Neural-network predictions for real and hypothetical materials (not simulated directly)

amorphous Si65Al27Sc8 oxynitride with 24% N / ML-DFT-r2SCAN (remark: a learned potential made the glass) / predicted gap with tail states 3.32 eV
amorphous Ge15Sb11Te61Se13 (at.%) / ML-DFT-HSE06 (remark: a learned potential made the glass) / predicted gap without tail states 1.34 eV
amorphous Al23Sb27Te50 (at.%) / ML-DFT-HSE06 (remark: a learned potential made the glass) / predicted gap without tail states 1.58 eV
amorphous Ge8Si4Te81S7 (at.%) / ML-r2SCAN+D3 (remark: a learned potential made the glass) / predicted gap without tail states 0.98 eV
amorphous Si0.8Sr0.2O0.996N0.536 / ML-DFT-r2SCAN (remark: a learned potential made the glass) / predicted gap with tail states 3.40 eV
amorphous Ge11Se89 (at.%) / ML-DFT-HSE06 (remark: a learned potential made the glass) / predicted gap without tail states 2.30 eV
amorphous Ge6Si66As28 (at.%) / ML-DFT-HSE06 (remark: a learned potential made the glass) / predicted gap without tail states 1.99 eV
amorphous (TiO2)0.51(SiO2)0.38(SrO)0.11 / ML-DFT-r2SCAN (remark: a learned potential made the glass) / predicted gap with tail states 3.12 eV
amorphous Y57Si43 oxide / ML-DFT-HSE06 (remark: a learned potential made the glass) / predicted gap with tail states 5.60 eV
amorphous (SiO2)0.53(TiO2)0.47 / ML-DFT-r2SCAN (remark: a learned potential made the glass) / predicted gap with tail states 3.22 eV
amorphous Al0.61Si0.39O1.212N0.322 / ML-DFT-HSE06 (remark: a learned potential made the glass) / predicted gap with tail states 4.49 eV
amorphous Si62Al23La15 oxynitride with 39% N / ML-DFT-r2SCAN (remark: a learned potential made the glass) / predicted gap with tail states 3.21 eV
amorphous Si0.63Al0.24Sr0.1Ti0.03O1.339N0.294 / ML-DFT-r2SCAN (remark: a learned potential made the glass) / predicted gap with tail states 2.95 eV
amorphous Si0.6Mg0.34Ti0.06O1.446N0.143 / ML-DFT-r2SCAN (remark: a learned potential made the glass) / predicted gap with tail states 2.82 eV
Ga61Si26As13 glass (at.%) / ML-r2SCAN+D3 (remark: a learned potential made the glass) / predicted gap without tail states 1.70 eV
amorphous As32Sb8Se60 (at.%) / ML-r2SCAN+D3 (remark: a learned potential made the glass) / predicted gap without tail states 1.63 eV
amorphous Ge13Se28S59 (at.%) / ML-DFT-HSE06 (remark: a learned potential made the glass) / predicted gap without tail states 2.84 eV
amorphous (SiO2)0.667(Ga2O3)0.18(Ta2O5)0.153 / ML-DFT-HSE06 (remark: a learned potential made the glass) / predicted gap with tail states 5.05 eV
amorphous Ga34Ge7S18I41 (at.%) / ML-DFT-HSE06 (remark: a learned potential made the glass) / predicted gap without tail states 2.26 eV
amorphous Mg51Si49 oxynitride with 37% N / ML-DFT-r2SCAN (remark: a learned potential made the glass) / predicted gap with tail states 3.15 eV
amorphous As49Ga5S46 / ML-DFT-HSE06 (remark: a learned potential made the glass) / predicted gap without tail states 2.18 eV
amorphous As20Se64Te16 / ML-r2SCAN+D3 (remark: a learned potential made the glass) / predicted gap without tail states 1.36 eV
amorphous Si51Al27Y22 oxide / ML-DFT-HSE06 (remark: a learned potential made the glass) / predicted gap with tail states 5.75 eV
amorphous As48Ti26Sc26 oxide / ML-DFT-r2SCAN (remark: a learned potential made the glass) / predicted gap with tail states 3.17 eV
amorphous Si54Al40Y3Sc3 oxide / ML-DFT-HSE06 (remark: a learned potential made the glass) / predicted gap with tail states 5.74 eV
amorphous Ga12Ge15Te65Se8 (at.%) / ML-DFT-HSE06 (remark: a learned potential made the glass) / predicted gap without tail states 1.34 eV
amorphous (SiO2)0.883(Y2O3)0.078(Ta2O5)0.039 / ML-DFT-HSE06 (remark: a learned potential made the glass) / predicted gap with tail states 5.63 eV
amorphous (SiO2)0.692(MgO)0.227(Al2O3)0.081 / ML-DFT-r2SCAN (remark: a learned potential made the glass) / predicted gap with tail states 4.47 eV
amorphous Ga0.42Ta0.33La0.25O1.052N0.518 / ML-DFT-r2SCAN (remark: a learned potential made the glass) / predicted gap with tail states 2.87 eV
amorphous SiO2–La2O3 (87 mol% SiO2, 13 mol% La2O3) / ML-DFT-r2SCAN (remark: a learned potential made the glass) / predicted gap with tail states 4.52 eV
amorphous Te77S23 (at.%) / ML-DFT-HSE06 (remark: a learned potential made the glass) / predicted gap without tail states 1.22 eV
amorphous Si22As28Sb15Te21Se14 (at.%) / ML-DFT-HSE06 (remark: a learned potential made the glass) / predicted gap without tail states 1.62 eV